At the ML-HSE06 level, AgBi(IO3)4 (space group Cc, monoclinic) shows a predicted bandgap of 3.92 eV.
According to ML-HSE06, Y5AsS6 (space group P-1, triclinic) has a predicted bandgap of 1.41 eV.
At the ML-GW (G₀W₀@r2SCAN) level, Ba12Mg2Nb6Si4O37 (space group P3, trigonal) shows a predicted bandgap of 5.32 eV.
At the ML-HSE06 level, Zn4Si10O23F2 (space group C2) shows a predicted bandgap of 5.92 eV.
According to ML-HSE06, Cu6ZnO8 (space group Fm-3m, cubic) has a predicted bandgap of 0.00 eV.
According to ML-HSE06, NbMoSe5 (space group P2_1/m, monoclinic) has a predicted bandgap of 0.00 eV.
At the ML-GW (G₀W₀@HSE06) level, ZnNiTiO4 (space group Imma) shows a predicted bandgap of 3.30 eV.
According to ML-HSE06, CsHgF6 (space group R-3, rhombohedral) has a predicted bandgap of 1.78 eV.
According to ML-GW (G₀W₀@r2SCAN), Li3InV2O8 (space group C2/m) has a predicted bandgap of 5.61 eV.
According to ML-HSE06, Lu9H8O2Se (space group I212121) has a predicted bandgap of 0.00 eV.
At the ML-HSE06 level, NaTiMn5Cu3S12 (space group P-1) shows a predicted bandgap of 0.00 eV.
At the ML-HSE06 level, CaSc4Se3O13 (space group P6_3, hexagonal) shows a predicted bandgap of 5.39 eV.
At the ML-HSE06 level, Cs2CaAg2(SeCTc)6·2H2O (space group P2_1/c, monoclinic) shows a predicted bandgap of 1.25 eV.
At the ML-HSE06 level, NaMoO2(PO4) (space group C2/c, monoclinic) shows a predicted bandgap of 4.15 eV.
At the ML-HSE06 level, GdPtSbO6 (space group P312, trigonal) shows a predicted bandgap of 4.14 eV.
According to ML-HSE06, Cs4NaSnBi2 (space group P-6m2, hexagonal) has a predicted bandgap of 0.00 eV.
At the ML-G0W0 with spin-orbit coupling level, C11H12O4 (space group Cc, monoclinic) shows a predicted bandgap of 5.83 eV.
At the ML-HSE06 level, Be2AsP (space group P2_12_12_1, orthorhombic) shows a predicted bandgap of 1.14 eV.
According to ML-HSE06, NaEu4Gd4Ga7O24 (space group P1, triclinic) has a predicted bandgap of 0.56 eV.
According to ML-DD-r2SCANH with spin-orbit coupling, Cu3SiGe2Ir3S12 (space group P1, triclinic) has a predicted bandgap of 1.73 eV.
According to ML-HSE06, Mg2SnS4 (space group I4_1/amd, tetragonal) has a predicted bandgap of 2.31 eV.
According to ML-GW (G₀W₀@r2SCAN), Ag2MgSnS4 (space group Pc, monoclinic) has a predicted bandgap of 2.24 eV.
According to ML-HSE06, zinc dichromate (ZnCr2O7) (space group C2, monoclinic) has a predicted bandgap of 3.59 eV.
According to ML-HSE06, CaGa2I8 (space group C2/m) has a predicted bandgap of 3.05 eV.
At the ML-DD-RSH-CAM with spin-orbit coupling level, barium tungstate (BaWO4) (space group P2/c, monoclinic) shows a predicted bandgap of 6.94 eV.
According to ML-HSE06, CrVO2(OH)2 (space group Pm, monoclinic) has a predicted bandgap of 2.90 eV.
According to ML-HSE06, Mg2Cd2Te3Se (space group Cm, monoclinic) has a predicted bandgap of 2.25 eV.
At the ML-G0W0 with spin-orbit coupling level, FrRb3Ca4H12 (space group P-3m1, trigonal) shows a predicted bandgap of 4.72 eV.
At the ML-HSE06 level, Ba4Sr8Al3Ga3Sb6O36 (space group I4/mmm, tetragonal) shows a predicted bandgap of 3.14 eV.
According to ML-HSE06, Ag2CdGeS4 (space group I-4, tetragonal) has a predicted bandgap of 1.88 eV.
At the ML-HSE06 level, KCu3O2 (space group I4_1/acd, tetragonal) shows a predicted bandgap of 2.70 eV.
At the ML-HSE06 level, Tl(AsO3)3 (space group R-3c, rhombohedral) shows a predicted bandgap of 2.66 eV.